Approximate values: calculated results with some random noise added.

For Si on Al's site next to Si on Al's site in wurtzite AlN (P63mc), the approximate DFT-r2SCAN lowest energy found relative to the nearest-neighbour configuration for defects 4.37 Å apart in charge state +2 is -0.25 eV.
The value we adopt for the approximate DFT-r2SCAN binding energy E_b (positive means attraction) for (Al_Zr-Ta_Hf)⁺¹ from Al_Zr⁰ + Ta_Hf⁺¹ of aluminum at the zirconium position next to tantalum at the hafnium position in monoclinic ordered Hf₀.₅Zr₀.₅O₂ (Pc, an ordered alloy) is about 0.6 eV.
The approximate DFT-r2SCAN dopant energy when replacing arsenic in the seventh atomic layer on the GaAs side, referenced to the principal interface site for the Se-on-As substitutional defect at the interface of Al₀.₅Ga₀.₅As on (001)-oriented GaAs (1.56×10¹⁴ per cm²) is about 0.07 eV.
We consider PtSe₂/arsenene bilayer (remark: this method failed a lab check: barrier for holes), for which the approximate r²SCAN+rVV10 with HSE06 band edges valence band offset (arsenene relative to PtSe₂) is about 0.25 eV.
Within approximate DFT-HSE06, the migration energy in the (1 0 0) plane for migration of the argon interstitial in monoclinic HfO₂ (q = 0) comes to 2.76 eV.
Based on approximate DFT-HSE06, the binding energy E_b (positive means attraction) for neutral pair from neutral constituents for a gallium antisite on the zinc site next to a zinc monovacancy in monoclinic ZnGaInO₄ (P2/m, an ordered alloy) (remark: the host may rearrange around v_Zn(0)) is estimated at 2.32 eV.
As for Fe on Ga's site next to Hf on Ga's site in β-Ga2O3 (C2/m), the binding energy E_b (positive means attraction) for (Fe_Ga-Hf_Ga)⁺¹ from Fe_Ga⁰ + Hf_Ga⁺¹ with approximate PBE0 comes out at about -0.04 eV.
The entry for carbon at the oxygen position next to a copper interstitial defect in monoclinic HfO₂ (P2₁/c) (remark: a level of C_O–Cu_i may be missing) records the approximate DFT-HSE06 binding energy E_b (positive means attraction) for (C_O-Cuᵢ)⁻¹ from C_O⁻² + Cuᵢ⁺¹ as 2.06 eV.
With approximate DFT-HSE06, the E_mig for 3D diffusion for Al migration by the interstitial mechanism in GaSb (F-43m, zinc-blende, charge +1) is about 1.85 eV.
Approximate DFT-HSE06 predicts the binding energy E_b (positive means attraction) for neutral pair from neutral constituents for aluminum at the silicon position next to oxygen at the carbon position in 4H-SiC (P6₃mc) to be 3.2 eV.
With approximate DFT-r2SCAN, the lowest energy found relative to the nearest-neighbour configuration for defects 3.61 Å apart in charge state +2 for a carbon antisite on the silicon site next to oxygen at the carbon position in zinc-blende SiC is about 1.43 eV.
Q: What is the approximate DFT-HSE06 trap level E_t − E_v (-1/-3) for lanthanum at the hafnium position next to an oxygen monovacancy in ferroelectric orthorhombic HfO₂? A: about 5.62 eV.
As for a gallium substitutional next to an indium substitutional in α-Ge, the lowest energy found relative to the nearest-neighbour configuration for defects 4.01 Å apart in charge state -2 with approximate DFT-r2SCAN comes out at -0.12 eV.
At the approximate DFT-HSE06 level, the energy for As-site substitution in the In₀.₅Al₀.₅As interior with respect to the main interfacial site for C substituting for As or P at the In₀.₅Al₀.₅As/InP(001) interface (1.43×10¹⁴ per cm²) is about -0.2 eV.
